Estimates for ideal, clean interfaces

W(110) on ZrSi(111) (FeB structure) by ML-predicted r²SCAN+rVV10 (remark: this method has passed no lab check, and failed one on pairs that react) -> work of separation 4.31 J/m²
Pd (111)/BeO2H2 (101) junction by ML-predicted r²SCAN+rVV10 (remark: this method failed a lab check: work of separation) -> work of separation 0.64 J/m²
Sr4P2O (001)/LiTa3O8 (110) junction by ML-predicted r²SCAN+rVV10 -> work of separation 0.8 J/m²
Cu2ZnGeS4 (001)/Ba2OTe (001) junction by ML-predicted r²SCAN+rVV10 -> work of separation 1.04 J/m²
PbS (100)/Li2AgSb (100) junction by ML-predicted r²SCAN+rVV10 -> work of separation 0.73 J/m²
YSb (100)/MgSe2 (100) junction by ML-predicted r²SCAN+rVV10 (remark: this method failed a lab check: work of separation) -> work of separation 1.03 J/m²
P-3m1 Sc2C(01-11) on P4/mmm TaRu(110) by ML-predicted r²SCAN+rVV10 -> work of separation 3.5 J/m²
Fm-3m Cu(100) on Fm-3m AcH2(110) by ML-predicted r²SCAN+rVV10 -> work of separation 1.56 J/m²
Na2HgO2 (110)/PbTe (100) junction by ML-predicted r²SCAN+rVV10 -> work of separation 0.48 J/m²
BaNb4O6 (001)/Rh (100) junction by ML-predicted r²SCAN+rVV10 -> work of separation 2.18 J/m²
Cu3Ge (100)/Ti8Se3 (20-1) junction by ML-predicted r²SCAN+rVV10 -> work of separation 3.65 J/m²
Cmcm YGe(001) on P63/mmc V2AlC(10-10) by ML-predicted r²SCAN+rVV10 -> work of separation 1.59 J/m²